## AgAuS [#70], (011) slab, from the bulk band edges
ML-r2SCAN results
ionization potential: 5.54 eV

## Al2Ge2O7 [#12], (010) slab, from the bulk band edges
ML-HSE06 results
ionization potential: 8.91 eV

## La5Si3N9 [Cmce], (110) surface, from the bulk band edges
ML-r2SCAN results
ionization potential: 2.94 eV

## SrLaAgSeS2 [#63], (010) slab, from the bulk band edges
ML-HSE06 results
ionization potential: 4.17 eV